formula & symmetry & functional & remark & result \\
\hline
BL NbCl$_{4}$ & - & ML-r2SCAN+rVV10 & this method failed a lab check & work of separation 0.21 J/m2 \\
orthorhombic Gd$_{3}$VO$_{6}$ & No. 36 & ML-DFT (r2SCAN) & - & K$_{0}$ 143 GPa \\